Cd₄As₃PO₁₄ (No. 3); ML-r2SCAN+U and HSE06; static k value 10.0
HfC(100) [Fm3̄m]/Sb₂Se₃(100) [Pnma]; ML-r2SCAN+rVV10 with HSE06 band edges (remark: this method failed a lab check); barrier height Φ_Bn 0.32 eV
CsDyS₄ (No. 125), N_S; ML-hybrid DFT (HSE06) (remark: further charges may be stable; 4f levels left out); (+/0) CTL above the VBM 0.22 eV
KLaSe₂ (No. 166); ML-r2SCAN and r2SCAN+rVV10; static k value 11.6
Al₂In₄SbAsSe₆ (No. 1), (0 2 1) face; ML-DFT (r2SCAN); surface energy 0.43 J m-2
AcBiO3 (P21/c), interstitial O; ML-hybrid DFT (HSE06) (remark: further charges may be stable); (+/0) CTL above the VBM 0.52 eV
Ti₃V₂O₁₁ (No. 15); ML-r2SCAN+U; electron effective mass m* 1.74 m_e
a-W₀.₄₇Ir₀.₄₇Fe₀.₀₆; ML-DFT (r2SCAN) (remark: a learned potential made the glass; the modulus is about 15% above a fully relaxed glass's); modulus of elasticity 214 GPa
ordered Ba₀.₅Sr₀.₅PtO₃ (No. 157), (112̄1) face; an ML model of the study of adsorption in HSE06+D4 (starting from r2SCAN's structures); ΔE_F* (HSE06+D4) -0.37 eV
kesterite copper magnesium tin selenide, substitutional Tm impurity at the Cu site, in the growth that favours it most; ML-r2SCAN with HSE06 band edges (remark: further charges may be stable); defect formation energy E^f for a mid-gap Fermi level 1.96 eV
Cu2InS3 (Cc); ML-r2SCAN+rVV10; shear modulus μ 24.1 GPa
RhTe₂/1L ZrNCl junction; ML-r2SCAN+rVV10; work of separation without relaxation 0.22 J m-2
Li(O₂)₄ (No. 166); ML-hybrid DFT (HSE06); estimated E_gap 0.24 eV
TlNdSe2 (R-3m); ML-hybrid DFT (HSE06); high-frequency dielectric constant ε_∞ 7.25
RbAuO (No. 139), at 300 K; ML-r2SCAN+rVV10; lattice contribution to thermal conductivity in the isotopically pure limit 1.99 W/m-K
ScRhAl (No. 74); ML-DFT (r2SCAN); ħω_p 4.55 eV
AgIn3P2Se2 (P-4m2), Se vacancy, in the growth that favours it most; ML-r2SCAN+rVV10 with HSE06 band edges (remark: further charges may be stable); defect formation energy E^f for a mid-gap Fermi level 1.68 eV
ordered Mg₀.₅Cd₀.₅O (No. 156), V_O; ML-DD-RSH-CAM (remark: further charges may be stable); (+/0) CTL above the VBM 2.85 eV
Ba₂Rb₂NiO₂Se₂ (No. 139), V_Se⁰, Se-rich; ML-DFT (r2SCAN); defect formation enthalpy ΔH_f 4.09 eV
Ca₃Zr₂O₇ (No. 36), Ca_Zr, in the growth that favours it most; ML-r2SCAN with HSE06 band edges (remark: further charges may be stable); defect formation energy E^f for a mid-gap Fermi level 0.24 eV
Tl2SrUS4 (P2/m), U vacancy, in the growth that favours it most; ML-r2SCAN with HSE06 band edges (remark: further charges may be stable); defect formation energy E^f for a mid-gap Fermi level 1.23 eV
RbNbP₂S₇ (No. 139); ML-r2SCAN+rVV10 (remark: without LO-TO splitting); highest Γ-point phonon frequency 639 cm^-1
Na₆CdTe₄ (No. 4); ML-r2SCAN+rVV10; electron effective mass m* 0.225 m_e
RhSi in contact with diamond(110); ML-r2SCAN with HSE06 band edges (remark: this method failed a lab check); barrier height Φ_Bn 4.38 eV